Estimates for ideal, clean interfaces

bcc tungsten(110) on a hexagonal Pt2Ge(10-11) substrate | surrogate r2SCAN+rVV10 | work of separation (WoS) 4.5 J/m2
tetragonal actinium oxychloride (001) on a tetragonal silver gallium selenide (110) substrate | surrogate r2SCAN+rVV10 | work of separation (WoS) 0.4 J/m2
molybdenum(110)–molybdenum disilicide-structured tungsten disilicide (110) interface | surrogate r2SCAN+rVV10 (remark: this method has passed no lab check, and failed one on pairs that react) | interfacial cleavage energy 4.9 J/m2
P-31c Ti6O(10-10) on I4/mcm Hf2Ge(112) | surrogate r2SCAN+rVV10 | work of separation (WoS) 4.2 J/m2